Estimates, from a fitted model

ML-estimated Debye temperature [kelvin]:
CaAl4Rh, 451
Al2Si2Te, 345
ORu2, 360
KZnSb2Pt2 (space group F-43m), 203
SV6Ge6, 506
CaPd13, 279
PSe2, 157
Ba4Ca6In6GeAs14, 235
Y2TeC, 330
Ni5Si0.86Ge0.14B2, 465
Ba2CuTe0.59S0.41O6, 332
TaRu2C2, 410
W0.54Ir0.46, 392
Ca3ZrBi2, 212
ZrP1.7S0.3 (space group P4/nmm), 476
CeSi2Mo2Pt, 324
PrVSi3, 462
Co2Cu, 413
Li2GaPd, 295
Zr0.85Lu0.15GeRu2 (space group Fm-3m), 413
Zr0.9P0.1Co (space group Pm-3m), 368
KGe12Pt4, 204
LaSb12W4, 259
CsBa2P4F25, 220